Q: What does ML-r2SCAN+rVV10 give for two-layer NiI2 (remark: this method failed a lab check)?
A: The work of separation is 0.228 J/m².

Q: What does ML-r2SCAN+rVV10 give for Sr4Ca2Se5S in #162 (remark: without LO-TO splitting)?
A: The highest zone-center phonon is 248 cm⁻¹.

Q: What does ML-HSE06 + SOC give for the In0.1875Ga0.8125As0.3125Sb0.6875–AlAsSb (93.75% Sb) heterointerface on a (001) AlSb substrate (remark: this method failed a lab check)?
A: The electron barrier from the first layer into the second is 0.92 eV.

Task: estimate the ML-r2SCAN+rVV10 result for a pair of Sc_Si and Si_Sc antisite defects in Sc2Si4O11 in #2 (charge: 0).
Answer: energy to exchange two nearby atoms 2.70 eV